Estimated by a model fitted to DFT

1. HfO2, Mn on interstitial sites carrying total charge 0, monoclinic: ML-estimated HSE06 activation energy for migration 2.64 eV
2. CaF2, vacancy-mediated Nb_Ca (V_Ca partner) [+1], fluorite-type: ML-predicted r2SCAN long-range migration barrier 2.69 eV
3. Hf0.5Zr0.5O2 in hafnia's polar orthorhombic form, with Hf and Zr in alternate (001) planes, Cr_int in charge state +1: surrogate HSE06 migration barrier 2.38 eV
4. SiC, substitutional Mn on the Si sublattice diffusing with a Si vacancy, q = +3, 4H: estimated HSE06 migration barrier 5.76 eV
5. Si, +1 state of I on Si moving with a neighbouring V_Si, diamond-cubic: ML-estimated HSE06 activation energy for migration 1.66 eV
6. α-Al2O3, vacancy-mediated Se_O (V_O partner) in charge state -2: ML-predicted HSE06 rate-limiting migration barrier 5.34 eV
7. ZnSe, Hf_Zn–V_Zn pair in the 0 charge state, zinc-blende: ML-estimated r2SCAN long-range migration barrier 1.61 eV
8. rock-salt ZrN, vacancy-mediated Ru_Zr (V_Zr partner): surrogate r2SCAN rate-limiting migration barrier 3.76 eV